Surrogate-model predictions

3C-SiC (F-43m), complex of an In-for-Si substitution and a vanadium-for-C substitution | surrogate DFT-HSE06 | association energy ((In_Si–vanadium_C)⁰ from In_Si⁻¹ + vanadium_C⁺¹, energy released on pairing) 0.9 eV